Rough figures, taken from calculations and perturbed at random

Within approximate HSE, a substitutional nitrogen impurity at the arsenic site paired with a substitutional silicon impurity at the gallium site (NAs–SiGa) in GaAs is found to have an E(−/+) - E_VBM of 1.35 eV.